Estimated by a model fitted to DFT

With surrogate r2SCAN+rVV10, we obtain for Na2O(111) (Fm-3m) covered by CaS(100) (Fm-3m) a separation work of 0.37 J/m2.

With surrogate r2SCAN+rVV10, we obtain for PdAs2(100) (Pa-3) covered by Ba2Nb5O9(001) (P4/mmm) a separation work of 1.41 J/m2.